Values estimated by a neural network for possibly hypothetical materials (not simulated directly).

With ML-r2SCAN, we obtain for SnTaMg14 [P-6m2] a predicted bandgap energy of 0.00 eV. Calculations on a Sb dopant on a Se site in GaSe (gallium(II) selenide) [P6_3/mmc] with ML-r²SCAN+rVV10 with HSE06 band edges (remark: further charges may be stable) yield an acceptor ionization energy (0/-) of 0.19 eV. With ML-HSE06, we obtain for K2WBr4Cl2 [C2/m] a predicted bandgap energy of 1.33 eV. Calculations on Y0.7Sc0.3O1.09N0.27 in contact with 1L-WS2 with ML-r²SCAN with hybrid band edges (remark: a learned potential made the glass; this method failed a lab check) yield an electron injection barrier of 2.70 eV. With ML-r²SCAN+rVV10, we obtain for 1L-SnS2/Ti3C2Cl2 an unrelaxed separation energy per unit area of 0.23 J/m2. Calculations on a neutral vacant N site in In2Sc3N [P4_132] (in the nitrogen-rich limit) with ML-r2SCAN yield an E_form of 4.26 eV. With ML-RPBE, we obtain for the (110) face of Bi2In5Te [Cm] a surface energy σ of 0.13 J/m2. Calculations on ThPdCH [Pmmm] with ML-r2SCAN yield a shear modulus of 63 GPa.